ML-r2SCAN+rVV10 predicts that K2MgHfTe4 [#10] has a largest gap in the vibrational density of states (VDOS) of 3 1/cm. ML-r2SCAN meta-GGA predicts that K2TiTe3W3O15 [#5] has a R (below Eg) of 0.13. ML-r2SCAN+rVV10 predicts that PdGa2S4 [#13] (at 300 K) has a median MFP of heat-carrying phonons of 68 nm. ML-r2SCAN meta-GGA gives Sc12Co16Si3Ge [R-3m] a ρλ along the worst axis of 45 ×10⁻¹⁶ Ω m². ML-r2SCAN+rVV10 predicts that P6/mmm LaGa2(0001) on F-43m CdTe(110) has a shortest distance across the interface of 3.0 Å. ML-r2SCAN+rVV10 with HSE06 band edges gives CoPt(101) [P4/mmm]/YNbO4(010) [C2/c] (remark: this method failed a lab check) a barrier height ΦBp of 4.2 eV. ML-r2SCAN shifted to the HSE06 gap predicts that CdAsCuF6 [#163] has a Δn at 589 nm of 0.08. ML-r2SCAN shifted to the HSE06 gap gives NaCu4(PO4)3 [#2] a Δn (long-wavelength limit) of 0.13. ML-r2SCAN meta-GGA predicts that Cs4KCuO2S [#123] has an Eg (r2SCAN, no SOC) of 1.2 eV. ML-HSE06 hybrid DFT gives CuFe2SnSe4 [I-42m] a R (below Eg) of 0.25. ML-r2SCAN meta-GGA gives Nb10Ge3Bi2N5 [Pmc21] a minimum plasma frequency of 1.6 eV. ML-r2SCAN meta-GGA predicts that YBi3 [#204] has a vibrational contribution to the free energy at 200 K of -33 meV atom⁻¹.